Approximate values from a learned model for possibly hypothetical materials.

1. Al3GaIr4 (P4/mmm, #123): ML-DFT-r2SCAN bulk elastic modulus 254 GPa
2. amorphous Si66Al20Ca14 oxide: ML-r2SCAN+rVV10 (remark: a learned potential made the glass) formation energy relative to the pure elements -3.08 eV/atom
3. Na6SeS2 (Immm, #71): ML-DFT-r2SCAN bulk elastic modulus 26.6 GPa
4. amorphous SiO2/HfO2 with an oxide layer of 50% La and 50% Nb: ML-DFT-r2SCAN (remark: a learned potential made the glass; this method failed a lab check; the HfO2 is largely crystalline) V_th shift -0.374 V
5. amorphous Te25As9Si6S60: ML-r2SCAN+D3 (remark: a learned potential made the glass) estimated band gap (tail states excluded) 1.56 eV
6. amorphous La52Si48 oxynitride with 40% N: an ML model of a learned potential mass density 4.96 g/cm³
7. Th5CdSe4(100) slab (I4/m, #87): ML-DFT-r2SCAN surface energy per unit area 0.92 J/m²
8. AlMgBa (P2_1/m, #11): ML-r2SCAN+rVV10 formation energy -0.15 eV/atom
9. β-In0.25Ga1.75O3/β-AlGaO3 heterojunction grown on β-Al0.75In0.5Ga0.75O3(−201): an ML model of a dielectric-dependent hybrid + spin-orbit coupling (remark: this method failed a lab check) conduction band step from β-In0.25Ga1.75O3 to β-AlGaO3 0.76 eV
10. amorphous (ZnO)0.709(In2O3)0.093(Ga2O3)0.07(SnO2)0.128: ML-DFT-r2SCAN (remark: a learned potential made the glass) DC dielectric constant 13.8
11. Nb0.8Mg0.2O1.6N0.4/Ga2AsSb heterojunction: ML-r2SCAN with hybrid band edges (remark: a learned potential made the glass; this method failed a lab check) conduction-edge offset (Nb0.8Mg0.2O1.6N0.4 relative to Ga2AsSb) 0.87 eV
12. amorphous SiO2/HfO2 gate stack with 75% Nd–25% Sm oxide dipole layer: ML-DFT-r2SCAN (remark: a learned potential made the glass; this method failed a lab check; the HfO2 is largely crystalline) V_th shift -0.562 V
13. Ti4Zn12CuAg2Mo3 (P4/nmm): ML-DFT-PBEsol G-modulus 61 GPa
14. GaBe3Ta2(11-21) slab (P6_3/mmc, #194): ML-r2SCAN+rVV10 surface energy per unit area 2.95 J/m²
15. marcasite-type NiSb2(101) on cubic HfPdSn(100): ML-r2SCAN+rVV10 with HSE06 band edges (remark: this method failed a lab check) n-type Schottky barrier height 0.20 eV
16. Zr (P63/mmc), dilute Cu solute: ML-DFT-r2SCAN impurity solution energy relative to its pure element 0.58 eV
17. CuNaN2 (Pna2_1, #33): ML-DFT-HSE06 estimated electronic band gap 1.79 eV
18. SnIrBa4(22-1) slab (C2/c, #15): ML-DFT-PBEsol E_vac − E_F 2.38 eV
19. Ba0.5Pb0.5Hf0.75Sn0.25O3/Ca0.5Pb0.5SnO3 heterojunction grown on SrZrO3(001): an ML model of a dielectric-dependent hybrid + spin-orbit coupling (remark: this method failed a lab check) conduction band step from Ba0.5Pb0.5Hf0.75Sn0.25O3 to Ca0.5Pb0.5SnO3 -1.02 eV
20. Zn2HgMgTe4 (I-42m, #121): ML-r2SCAN+rVV10 (remark: without LO-TO splitting) top zone-centre optical mode 267 cm^-1
21. In6Ge2TeAu3 (C2/m, #12): ML-DFT-r2SCAN unscreened plasma frequency 4.82 eV
22. K4CdO3 (Imm2), neutral K vacancy, K-rich: ML-DFT-r2SCAN E_f 2.12 eV
23. ZnMo2B(013) slab (Amm2, #38): ML-DFT-r2SCAN surface energy per unit area 2.70 J/m²
24. SnSr2BaSe4 (Imma, #74): ML-DFT-HSE06 ε_inf 6.13
25. MgHfO3 (P1), (1-10) surface: ML-DFT-r2SCAN ionization potential 6.38 eV
26. TcInSbO6 (P4_2nm, #102): ML-DFT-r2SCAN bulk elastic modulus 213 GPa
27. crystalline Zr3Hf on amorphous ZrO2: ML-DFT-r2SCAN (remark: a learned potential made the glass; this method failed a lab check) Φ_m,eff 3.57 eV
28. Ir2CoS5 (C2/m, #12): ML-DFT-HSE06 estimated electronic band gap 0.00 eV
29. Fr2PS5 (P-1, #2): ML-DFT-r2SCAN G-modulus 5.5 GPa
30. Al3Pd2Sr2(100) slab (P42_12, #90): ML-DFT-r2SCAN r²SCAN ΔE_ads(H) -0.57 eV
31. Pb6Rh12Sn2ThYb3 (Pnma, #62): ML-DFT-r2SCAN bulk elastic modulus 130 GPa
32. AlIn3P4 (P-43m, #215), H_i, in the growth that favours it most: ML-r2SCAN with HSE06 band edges (remark: further charges may be stable) formation energy (E_F = E_g/2) 1.82 eV